Estimated by a model fitted to DFT

ML-estimated HSE06 predicts that the Ti-on-Ge substitution and a single Ti atom replacing Ge on neighbouring sites in alpha-quartz GeO2 (P3121) has a binding energy of the 0 complex of 0.04 eV.